Machine-learning estimates, not calculations

Crystal  Functional  Remark  Ideal work of separation [J/m^2]
trigonal Ta2C(10-10) grown on rhombohedral NaScO2(10-14)  surrogate r²SCAN+rVV10  this method failed a lab check: work of separation  2.06
hexagonal AlN(10-10) grown on cubic K2PtCl6(100)  surrogate r²SCAN+rVV10  -  0.56
Fd-3m Ge(111) on Fm-3m LiCl(100)  surrogate r²SCAN+rVV10  -  0.32
monoclinic Ni3Sn4(100) grown on rhombohedral RbHoSe2(10-11)  surrogate r²SCAN+rVV10  this method failed a lab check: work of separation  0.95
cubic GaAs(110) grown on rhombohedral Ba3As2O8(0001)  surrogate r²SCAN+rVV10  -  0.33
cubic Cr(100) grown on cubic GaSb(110)  surrogate r²SCAN+rVV10  this method failed a lab check: work of separation  1.91
Pm-3n V3Si(100) on Pm-3m TiRe(100)  surrogate r²SCAN+rVV10  -  5.61
hexagonal Pd2Si(11-21) grown on monoclinic Ta2O5(100)  surrogate r²SCAN+rVV10  this method failed a lab check: work of separation  1.14
P4/mmm BaNb4O6(001) on P4/mcc NbTe4(100)  surrogate r²SCAN+rVV10  -  0.85
tetragonal Ni3P(100) grown on cubic ZnTe(100)  surrogate r²SCAN+rVV10  this method failed a lab check: work of separation  1.4
hexagonal Nb3S4(10-10) grown on cubic PdGa(110)  surrogate r²SCAN+rVV10  -  1.68
hexagonal Tc(0001) grown on rhombohedral ZnTiO3(0001)  surrogate r²SCAN+rVV10  this method failed a lab check: work of separation  1.51
hexagonal YB2(10-11) grown on orthorhombic TlAgTe(100)  surrogate r²SCAN+rVV10  this method failed a lab check: work of separation  1.38
La(001)/MoB2(10−14) (rhombohedral MoB2 type) stack  surrogate r²SCAN+rVV10  this method has passed no lab check, and failed one on pairs that react  2.79
Pb(111) on BeO(11−20) (wurtzite structure)  surrogate r²SCAN+rVV10  this method failed a lab check: a work of adhesion's change between two substrates  0.37
Mg(0001)/YF3(111) (β-YF3 type) stack  surrogate r²SCAN+rVV10  this method failed a lab check: a work of adhesion's change between two substrates  0.55
P-6m2 LiPd(10-10) on I4/mmm Ba2ZnN2(101)  surrogate r²SCAN+rVV10  this method failed a lab check: work of separation  1.02
tetragonal Bi2O2Te(103) grown on cubic SnF3(110)  surrogate r²SCAN+rVV10  -  0.45
cubic Ag(110) grown on orthorhombic NiGe(101)  surrogate r²SCAN+rVV10  -  1.96
cubic Cu(100) grown on monoclinic SrGa4O7(110)  surrogate r²SCAN+rVV10  this method failed a lab check: work of separation  1.44
hexagonal YbSi2(11-20) grown on cubic CdS(111)A  surrogate r²SCAN+rVV10  this method failed a lab check: work of separation  1.24
Ag(111)/SrO(110) (rock salt type) stack  surrogate r²SCAN+rVV10  this method failed a lab check: a work of adhesion's change between two substrates  1.02
Fm-3m Ir(100) on P-6m2 NbN(10-11)  surrogate r²SCAN+rVV10  -  5.03
cubic Ge(100) grown on hexagonal BN(0001)  surrogate r²SCAN+rVV10  -  0.29
cubic YB6(110) grown on tetragonal AlInAs2(100) [zincblende (110)]  surrogate r²SCAN+rVV10  this method failed a lab check: work of separation  1.69
cubic LaH2(110) grown on rhombohedral KErTe2(10-14)  surrogate r²SCAN+rVV10  this method failed a lab check: work of separation  0.87
tetragonal FePd(101) grown on cubic VFeSb(110)  surrogate r²SCAN+rVV10  this method failed a lab check: work of separation  2.99
orthorhombic ZrGe(001) grown on cubic AcH2(110)  surrogate r²SCAN+rVV10  -  1.31
cubic AgCl(110) grown on tetragonal SnO2(110)  surrogate r²SCAN+rVV10  -  0.97
cubic Al(111) grown on cubic Cu(110)  surrogate r²SCAN+rVV10  -  3.15
cubic LaNi2(110) grown on cubic Li(110)  surrogate r²SCAN+rVV10  -  1.51
trigonal Sc2C(0001) grown on cubic Cu(100)  surrogate r²SCAN+rVV10  -  3.19